| Compound | Theory | Remark | E-modulus [GPa] |
|---|---|---|---|
| cobalt-iron-boron metallic glass (62 at.% Co, 14 at.% Fe and 24 at.% B) | ML-r²SCAN | a learned potential made the glass; the modulus is about 15% above a fully relaxed glass's | 190 |
| a-Te-Zr-Ta-O (cation ratio Te:Zr:Ta = 66:17:17) | ML-r2SCAN+rVV10 | a learned potential made the glass | 58 |
| a-Sc-Al-Zr-O (cation ratio Sc:Al:Zr = 48:45:7) | ML-r2SCAN+rVV10 | a learned potential made the glass | 142 |
| a-Si-Nb-Sr-O (cation ratio Si:Nb:Sr = 58:35:7) | ML-r2SCAN+rVV10 | a learned potential made the glass | 59 |
| amorphous B56Al26Si18 oxide | ML-r2SCAN+rVV10 | a learned potential made the glass | 48.5 |
| amorphous Cu49Y51 | ML-r²SCAN | a learned potential made the glass; the modulus is about 15% above a fully relaxed glass's | 45.2 |
| a-Al-P-Sr-O (cation ratio Al:P:Sr = 48:30:22) | ML-r2SCAN+rVV10 | a learned potential made the glass | 70 |
| amorphous N65Si35 at 3.016 g/cm³ | ML-r2SCAN+rVV10 | a learned potential made the glass | 277 |
| amorphous Bi-doped Nb2O5 (17 cation % Bi) | ML-r2SCAN+rVV10 | a learned potential made the glass | 63 |
| amorphous Bi49Nb37Pt14 oxide | ML-r2SCAN+rVV10 | a learned potential made the glass | 57 |
| amorphous germanium-tellurium-selenium (43 at.% Ge, 46 at.% Te and 11 at.% Se) | ML-r2SCAN+rVV10 | a learned potential made the glass | 25.8 |
| a-(Si0.73Ti0.22Zr0.05)O2 | ML-r2SCAN+rVV10 | a learned potential made the glass | 64 |
| a-Si28.3Y6.9La3.1O42N19.7 | ML-r2SCAN+rVV10 | a learned potential made the glass | 113 |
| amorphous Mg-doped Al2O3 (10 cation % Mg) | ML-r2SCAN+rVV10 | a learned potential made the glass | 156 |
| a-ITZO (Zn:In:Sn = 74:14:12) | ML-r2SCAN+rVV10 | a learned potential made the glass | 102 |
| amorphous Lu/Zr/Ge-doped HfO2 (5 cation % Lu, 4 cation % Zr and 3 cation % Ge) | ML-r2SCAN+rVV10 | a learned potential made the glass | 147 |
| a-Sr-Zr-Ti-O (cation ratio Sr:Zr:Ti = 50:32:18) | ML-r2SCAN+rVV10 | a learned potential made the glass | 78 |
| amorphous Zr49Al25Si20Hf6 oxide | ML-r2SCAN+rVV10 | a learned potential made the glass | 123 |
| amorphous germanium-antimony-tellurium-selenium (46 at.% Ge, 3 at.% Sb, 10 at.% Te and 41 at.% Se) | ML-r2SCAN+rVV10 | a learned potential made the glass | 28.5 |
| amorphous tin-tellurium-selenium (31 at.% Sn, 30 at.% Te and 39 at.% Se) | ML-r2SCAN+rVV10 | a learned potential made the glass | 22.4 |
| a-Ti-La-Ge-O (cation ratio Ti:La:Ge = 66:21:13) | ML-r2SCAN+rVV10 | a learned potential made the glass | 104 |
| amorphous Sr63Al20As17 oxide | ML-r2SCAN+rVV10 | a learned potential made the glass | 61 |
| amorphous Sn87Ge9Zn4 oxide | ML-r2SCAN+rVV10 | a learned potential made the glass | 122 |
| a-Si23.2Mg19O42.8N15 | ML-r2SCAN+rVV10 | a learned potential made the glass | 126 |